ML-r2SCAN+rVV10 with HSE06 band edges predicts that a cubic CaS(100)/cubic LaAlO3(110) junction has a valence band lineup (CaS measured from LaAlO3) of 1.9 eV.
ML-r2SCAN+rVV10 with HSE06 band edges predicts that a 2H delafossite AgAlO2(10-10)/tetragonal InGaAs2(112) [zincblende (110)] junction, lattice match 4 has a valence band lineup (AgAlO2 measured from InGaAs2) of -1.9 eV.
ML-r2SCAN+rVV10 with HSE06 band edges gives Fm-3m SrF2(111) on P4/nmm WO3(001) a valence band lineup (SrF2 measured from WO3) of -1.0 eV.
ML-r2SCAN+rVV10 with HSE06 band edges gives a rhombohedral RbSmS2(0001)/tetragonal PbTiO3(210) junction (remark: 4f levels left out) a valence band lineup (RbSmS2 measured from PbTiO3) of 1.7 eV.
ML-r2SCAN+rVV10 with HSE06 band edges gives Pm-3m KMnF3(111) on F-43m CdS(110), fit 2 a valence band lineup (KMnF3 measured from CdS) of -0.4 eV.
ML-r2SCAN+rVV10 with HSE06 band edges predicts that a tetragonal Rb2HgO2(001)/orthorhombic Rb2P3(111) junction has a valence band lineup (Rb2HgO2 measured from Rb2P3) of -2.0 eV.
ML-r2SCAN+rVV10 with HSE06 band edges gives a cubic SrZrO3(110)/cubic AlP(110) junction a valence band lineup (SrZrO3 measured from AlP) of -2.6 eV.
ML-r2SCAN+rVV10 with HSE06 band edges predicts that a rhombohedral KPrTe2(10-14)/orthorhombic Si2CN4(100) junction (remark: 4f levels left out) has a valence band lineup (KPrTe2 measured from Si2CN4) of 1.8 eV.
ML-r2SCAN+rVV10 with HSE06 band edges predicts that an orthorhombic TlF(100)/cubic OsSi(110) junction has a valence band lineup (TlF measured from OsSi) of -2.1 eV.
ML-r2SCAN+rVV10 with HSE06 band edges predicts that a cubic Ba2MgWO6(100)/hexagonal ZnO(11-20) junction has a valence band lineup (Ba2MgWO6 measured from ZnO) of -0.6 eV.
ML-r2SCAN+rVV10 with HSE06 band edges gives a cubic ZnTe(100)/rhombohedral double perovskite Ba2BiSbO6(01-12) junction, lattice match 3 a valence band lineup (ZnTe measured from Ba2BiSbO6) of 1.1 eV.
ML-r2SCAN+rVV10 with HSE06 band edges gives an orthorhombic BaBr2(100)/2H delafossite AgAlO2(10-10) junction a valence band lineup (BaBr2 measured from AgAlO2) of -0.7 eV.
ML-r2SCAN+rVV10 with HSE06 band edges predicts that a chalcopyrite AgGaTe2(103)/cubic ZnGa2O4(100) junction has a valence band lineup (AgGaTe2 measured from ZnGa2O4) of 3.5 eV.
ML-r2SCAN+rVV10 with HSE06 band edges predicts that Pm-3m CsPbBr3(110) on P-3m1 La2O3(0001) has a valence band lineup (CsPbBr3 measured from La2O3) of 1.6 eV.
ML-r2SCAN+rVV10 with HSE06 band edges predicts that an orthorhombic RuSb2(010)/tetragonal BaSrTi2O6(110) [perovskite (100)] junction has a valence band lineup (RuSb2 measured from BaSrTi2O6) of 2.1 eV.
ML-r2SCAN+rVV10 with HSE06 band edges gives an orthorhombic GeAsSe(001)/monoclinic ScTaO4(010) junction a valence band lineup (GeAsSe measured from ScTaO4) of 1.6 eV.
ML-r2SCAN+rVV10 with HSE06 band edges gives a rhombohedral RbPrSe2(0001)/tetragonal SnO2(101) junction (remark: 4f levels left out) a valence band lineup (RbPrSe2 measured from SnO2) of 3.0 eV.
ML-r2SCAN+rVV10 with HSE06 band edges gives an orthorhombic AlGaN2(100) [wurtzite (11-20)]/trigonal GeO2(10-10) junction, lattice match 2 a valence band lineup (AlGaN2 measured from GeO2) of 1.9 eV.
ML-r2SCAN+rVV10 with HSE06 band edges predicts that a monoclinic Y2SiO5(20-1)/orthorhombic BaPdS2(010) junction has a valence band lineup (Y2SiO5 measured from BaPdS2) of -2.5 eV.
ML-r2SCAN+rVV10 with HSE06 band edges predicts that a trigonal AlPO4(10-10)/NaCl-type KI(100) junction has a valence band lineup (AlPO4 measured from KI) of -4.3 eV.
ML-r2SCAN+rVV10 with HSE06 band edges gives C2/c VS4(11-1) on P42/mnm MgF2(100) a valence band lineup (VS4 measured from MgF2) of 5.7 eV.
ML-r2SCAN+rVV10 with HSE06 band edges gives P4/nmm Ba2OTe(001) on C2/c SrSiO3(11-1) a valence band lineup (Ba2OTe measured from SrSiO3) of 3.4 eV.
ML-r2SCAN+rVV10 with HSE06 band edges gives R-3m Ca2PI(0001) on F-43m GaAs(110) a valence band lineup (Ca2PI measured from GaAs) of -0.6 eV.
ML-r2SCAN+rVV10 with HSE06 band edges gives a B1 LiF(100)/orthorhombic perovskite YScO3(100) junction a valence band lineup (LiF measured from YScO3) of -3.4 eV.